Estimates for ideal, clean interfaces

ML-estimated r2SCAN+rVV10 gives Ni3S2(10-11) (R32)/GaSb(100) (F-43m) (remark: this method failed a lab check: work of separation) a work of interfacial separation of 0.98 J m-2. ML-estimated r2SCAN+rVV10 gives P-62m TaN(10-10) on R-3 MgTiO3(0001) (remark: this method failed a lab check: work of separation) a work of interfacial separation of 2.37 J m-2.